Ti4YN5 in I4/m by ML-r²SCAN -> bulk resistivity at room temperature 28 uOhm cm
non-crystalline Si24.7Al8.4Y4.9O47.1N14.9 by an ML model of a learned potential -> mass density ρm 3.0 g/cm3
rhombohedral Sb4Se2Te in R-3m by ML-r²SCAN+D4 -> bulk modulus B0 33 GPa
ZnCdS (Zn content 37.5%)/Al0.4375Ga0.5625As0.5P0.5, (110) orientation, at the in-plane lattice constant of Ge by ML-HSE06 + SOC (remark: this method failed a lab check) -> VBO (Zn0.375Cd0.625S relative to Al0.4375Ga0.5625As0.5P0.5) -1.2 eV
non-crystalline silicon-arsenic-antimony (6 at.% Si, 23 at.% As and 71 at.% Sb) by ML-r²SCAN+D3 (remark: a learned potential made the glass) -> predicted bandgap energy with band tails omitted 1.1 eV
Fd-3m C(110) on P63/mmc MoTe2(0001) by ML-r²SCAN+rVV10 (remark: this method failed a lab check) -> ideal work of separation 0.5 J m-2
trigonal ScZr3C2Te2(11-22) surface in P3m1 by ML-RPBE -> RPBE-calculated nitrogen adsorption energy ΔE_N* -1.2 eV
orthorhombic CaY3SnPd3 in Imm2 by ML-r²SCAN -> heat of formation -0.8 eV atom⁻¹
amorphous Co87B5W8 by ML-r²SCAN (remark: a learned potential made the glass; the modulus is about 15% above a fully relaxed glass's) -> Young's modulus E 168 GPa
rhombohedral YGaO3 in R-3, interstitial H atom (H_i), in the growth environment that most promotes this defect by ML-r²SCAN with HSE06 band edges (remark: further charges may be stable) -> formation energy ΔEf with the Fermi level at the center of the bandgap 0.8 eV
Sr2NiPd3Al4 in Pmm2 by ML-r²SCAN -> predicted band gap Eg 0.0 eV
Si/Si0.34375Ge0.65625 on GaAs(110) by ML-HSE06 + SOC (remark: this method failed a lab check) -> VBO (Si relative to Si0.34375Ge0.65625) -0.4 eV
monoclinic YGa7N8 in Cm by ML-r²SCANh -> high-frequency dielectric constant 5.4
trigonal Rh3Be2As(01-11) surface in P-3m1 by ML-r²SCAN -> ΔE_H* (r2SCAN) -0.5 eV
monolayer MoTe2 channel with a Hf0.9Al0.1O1.19N0.51 dielectric by ML-r²SCAN with hybrid band edges (remark: a learned potential made the glass; this method failed a lab check) -> ΔEc (barrier for electrons) 1.4 eV
rhombohedral Sc12Hf3Fe5Ni3Be in R3m by ML-r²SCAN -> bulk modulus B0 83 GPa
cubic CaAuSi(201) surface in P2_13 by ML-r²SCAN -> work function Φ 3.8 eV
cubic ScCoRuAl in F-43m by ML-r²SCAN -> free-carrier plasma frequency 3.7 eV
cubic Ba4Ir6O19 in I23 by ML-r²SCAN, quasi-harmonic to first order -> αV/3 at 300 K (r2SCAN) 7 ppm/°C
monoclinic CdAsO2I in P2_1/m by ML-r²SCAN -> r2SCAN electronic dielectric constant 5.0
orthorhombic KAlGe2N4(120) surface in Pmn2_1 by ML-r²SCAN -> IP 3.8 eV
Na2LiCN2 in P4/nmm by ML-r²SCAN+rVV10 -> free-carrier plasma frequency 2.7 eV
Cs2CuAg2 in R-3m, (0001) surface by an ML model of the study of adsorption in HSE06+D4 (starting from r²SCAN's structures) -> HSE06+D4 adsorption energy of oxygen 0.0 eV
orthorhombic Sc4GeBr6(120) surface in Pbam by ML-r²SCAN+rVV10 -> γ_surf 0.2 J m-2